Estimates, from a fitted model

Inset: F6 K1 Mn1 Rb2; ML-estimated refractive index = 1.44.